Predictions of a model fitted to DFT for possibly hypothetical materials.

compound, space group, functional, R at λ = 650 nm [%]
Ca₂Cd₄InGa₃, P4̄m2, ML-r2SCAN meta-GGA, 55.2
ScIn2AlN, P4/mmm, ML-r²SCAN+rVV10, 63.0
MgTaV₅Ni₂C₆, C2, ML-r2SCAN meta-GGA, 53.3
Yb₈Rh₃O₄N, R3̄m, ML-r2SCAN meta-GGA, 44.0
Mn₄FeSi, C2/m, ML-r2SCAN meta-GGA, 56.8
Mg₅ScAlTl₂Sn, P6̄m2, ML-r2SCAN meta-GGA, 67.2
Na₂ScSn₄, C2/c, ML-r2SCAN meta-GGA, 53.8
Ti₄ZnC₂Sb, P6̄m2, ML-r2SCAN meta-GGA, 54.7
Cu4AlGe, P3m1, ML-r2SCAN meta-GGA, 71.7
NiRhSi₂, P4mm, ML-r2SCAN meta-GGA, 48.9
HfBeMo, I4mm, ML-r2SCAN meta-GGA, 53.4
MnPtAuZn, P4mm, ML-r2SCAN meta-GGA, 62.7